These calculated values have been blurred a little, so none is exact.

This section concerns N on O's site next to N on O's site in HfSiO4 (I41/amd), whose binding energy of the complex (energy cost of separating the pair) for (N<sub>O</sub>–N<sub>O</sub>)<sup>•</sup> from N<sub>O</sub><sup>×</sup> + N<sub>O</sub><sup>•</sup> in approximate HSE06 is 2.51 eV.
Note that the approximate HSE06 binding energy of the complex (energy cost of separating the pair) for (Hf<sub>In</sub>–v<sub>Ga</sub>)′ from Hf<sub>In</sub><sup>•</sup> + v<sub>Ga</sub>′′ for Hf on In's site next to a vacancy of Ga in InGaZnO4 (P2/m, an ordered alloy) (remark: Hf_In–v_Ga can rearrange into a lower defect; v_Ga(-2) can rearrange into a lower defect; v_Ga can rearrange into a lower defect) is about -0.13 eV.
At the approximate HSE06 level, the binding energy of the complex (energy cost of separating the pair) for Fermi level in the middle of the gap for Au on Si's site next to Ge on Si's site in diamond cubic Si (Fd-3m) is -0.1 eV.
Method: approximate r²SCAN; property: binding energy of the complex (energy cost of separating the pair) for (P<sub>Si</sub>–v<sub>Si</sub>)′′′ from P<sub>Si</sub><sup>•</sup> + v<sub>Si</sub>′′′′; structure: P on Si's site next to a vacancy of Si in α-quartz SiO2 (P3221) (remark: P_Si–v_Si(-3) may not be converged; v_Si(-4) may not be converged); value: 4.3 eV.
We consider magnesium replacing indium complexed with oxygen replacing phosphorus in zinc-blende InP (No. 216), for which the approximate HSE06 binding energy of the complex (energy cost of separating the pair) for Fermi level at the valence band maximum is 0.69 eV.
The approximate PBE0 number for the binding energy of the complex (energy cost of separating the pair) for (C<sub>Al</sub>–Zn<sub>Al</sub>)<sup>×</sup> from C<sub>Al</sub><sup>•</sup> + Zn<sub>Al</sub>′ of C on Al's site next to Zn on Al's site in alpha-Al2O3 (R-3c) is about 1.10 eV.
Approximate HSE06 binding energy of the complex (energy cost of separating the pair) for (H<sub>i</sub>–O<sub>i</sub>)<sup>••</sup> from H<sub>i</sub><sup>•</sup> + O<sub>i</sub><sup>•</sup> for interstitial H next to interstitial O in hexagonal La2O3 (P-3m1): -0.6 eV.
With exchange and correlation described by approximate HSE06, the binding energy of the complex (energy cost of separating the pair) for Fermi level in the middle of the gap for cadmium replacing gallium complexed with zinc replacing gallium in wurtzite GaN (No. 186) is -0.94 eV.
When magnesium replacing aluminum complexed with nitrogen replacing oxygen in rhombohedral perovskite LaAlO<sub>3</sub> is treated with approximate HSE06, the binding energy of the complex (energy cost of separating the pair) for Fermi level in the middle of the gap is -0.70 eV.
The approximate HSE06 number for the binding energy of the complex (energy cost of separating the pair) for (Si<sub>Hf</sub>–Ta<sub>Hf</sub>)′′ from Si<sub>Hf</sub>′′ + Ta<sub>Hf</sub><sup>×</sup> of silicon replacing hafnium complexed with tantalum replacing hafnium in orthorhombic HfO<sub>2</sub> (No. 29) is about 0.19 eV.
The approximate r²SCAN data give the binding energy of the complex (energy cost of separating the pair) for (Ga<sub>Hf</sub>–Ti<sub>Hf</sub>)<sup>×</sup> from Ga<sub>Hf</sub><sup>×</sup> + Ti<sub>Hf</sub><sup>×</sup> for gallium replacing hafnium complexed with titanium replacing hafnium in monoclinic ordered Hf<sub>0.5</sub>Zr<sub>0.5</sub>O<sub>2</sub> (No. 7, ordered alloy) as about 0.3 eV.
For Hf on Al's site next to Si on Al's site in wurtzite AlN (P63mc), approximate HSE06 gives the binding energy of the complex (energy cost of separating the pair) for (Hf<sub>Al</sub>–Si<sub>Al</sub>)<sup>••</sup> from Hf<sub>Al</sub><sup>•</sup> + Si<sub>Al</sub><sup>•</sup> as -0.61 eV.
Approximate HSE06 | boron replacing silicon complexed with lanthanum replacing hafnium in hafnon (HfSiO<sub>4</sub>) (remark: the host may rearrange around B_Si–La_Hf(+1)) | binding energy of the complex (energy cost of separating the pair) for Fermi level at the valence band maximum | about 0.95 eV
System: aluminum replacing hafnium complexed with silicon replacing hafnium in m-HfO<sub>2</sub> (remark: the host may rearrange around Al_Hf–Si_Hf(+2); the host may rearrange around Al_Hf(+1)); functional: approximate PBE0; binding energy of the complex (energy cost of separating the pair) for (Al<sub>Hf</sub>–Si<sub>Hf</sub>)<sup>••</sup> from Al<sub>Hf</sub><sup>•</sup> + Si<sub>Hf</sub><sup>•</sup>: about 0.4 eV.
